Machine-learning estimates, not calculations

trigonal MgCl₂ (0001) deposited on orthorhombic InBr (010) by surrogate r2SCAN+rVV10 -> work per unit area to separate the interface into two free surfaces 0.2 J/m^2
cubic Ta₃Al₂C (100) deposited on cubic RuGe (100) by surrogate r2SCAN+rVV10 (remark: this method failed a lab check: work of separation) -> work per unit area to separate the interface into two free surfaces 4.2 J/m^2